A fitted model's guesses for materials that may not exist (not simulated directly).

1. Ta₂O₅ (100) with a LiOH (001) overlayer: ML-r2SCAN+rVV10 (remark: this method failed a lab check) work of separation 0.56 J/m²
2. Sc₂O₂S (0001) with a Tm (0001) overlayer: ML-r2SCAN+rVV10 (remark: this method failed a lab check) work of separation 1.82 J/m²
3. TaGe₂ (0001) with a Ta₂N (0001) overlayer, fit 3: ML-r2SCAN+rVV10 (remark: this method failed a lab check) work of separation 5.24 J/m²
4. SnSe₂ (0001) with a SrTiN₂ (001) overlayer: ML-r2SCAN+rVV10 (remark: this method failed a lab check) work of separation 0.69 J/m²
5. hexagonal GaN (101̄0) with a BeS (110) overlayer: ML-r2SCAN+rVV10 (remark: this method failed a lab check) work of separation 0.98 J/m²
6. NaErS₂ (101̄4) with an Au (100) overlayer: ML-r2SCAN+rVV10 (remark: this method failed a lab check) work of separation 0.99 J/m²
7. tetragonal ZrO₂ (101) with an InAs (110) overlayer: ML-r2SCAN+rVV10 (remark: this method failed a lab check) work of separation 0.56 J/m²
8. perovskite CaSnO₃ (001) with a Pt₂Ge (101̄0) overlayer, fit 2: ML-r2SCAN+rVV10 (remark: this method failed a lab check) work of separation 1.65 J/m²
9. TiAl₃ (001) with a trigonal SiO₂ (101̄0) overlayer: ML-r2SCAN+rVV10 (remark: this method failed a lab check) work of separation 3.17 J/m²
10. CuGaS₂ (101) with an YRh₂ (110) overlayer, fit 2: ML-r2SCAN+rVV10 (remark: this method failed a lab check) work of separation 2.27 J/m²
11. Sr₂B₂O₅ (001) with a NdSe (100) overlayer: ML-r2SCAN+rVV10 (remark: this method failed a lab check) work of separation 0.68 J/m²
12. Cu (111) with a MgSe₂ (100) overlayer, fit 2: ML-r2SCAN+rVV10 (remark: this method failed a lab check) work of separation 1.52 J/m²